Neural-network predictions for materials that may not exist:

K2Er2B2TeO10 in P21/c | ML-HSE06 (remark: 4f levels left out) | predicted band gap E$_g$ 5.07 eV